Properties predicted by machine learning for possibly hypothetical materials (not calculations):

an ML model of a dielectric-dependent hybrid with spin–orbit coupling run on SrHfO₃–Sr₀.₅Pb₀.₅Hf₀.₇₅Ti₀.₂₅O₃ heterointerface on SrHfO₃(001) (remark: this method failed a lab check) finished: ΔEc (Sr₀.₅Pb₀.₅Hf₀.₇₅Ti₀.₂₅O₃ relative to SrHfO₃) = -1.55 eV
ML-r2SCAN with HSE06 band edges run on YIr₂ on a SiGe(001) substrate (remark: this method failed a lab check) finished: barrier height ΦBn = 0.55 eV
ML-r2SCAN run on HfVB4 (space group P6/mmm) finished: ħω_p (r²SCAN) = 5.48 eV
ML-r2SCAN+rVV10 with HSE06 band edges run on cubic BP(110) with a trigonal GaPO₄(0001) overlayer finished: ΔEv (GaPO₄ relative to BP) = -3.38 eV
ML-r2SCAN run on cubic ZnNb₄S₈ (space group F4̄3m) finished: estimated E_gap = 0.00 eV
ML-r2SCAN run on Ba in Cu at 450 K finished: intergranular segregation free energy = -2.33 eV
ML-r2SCAN+rVV10 with HSE06 band edges run on orthorhombic Ba₂BiInS₅ (space group Cmc2₁), Nd at the Ba position (Nd(Ba)) (remark: further charges may be stable; 4f levels left out) finished: (0/1+) charge transition level above the VBM = 2.23 eV
ML-r2SCAN run on V5Si3 on β-Ga2O3(001) finished: interfacial energy per unit area (γ_int) = 1.30 J m⁻²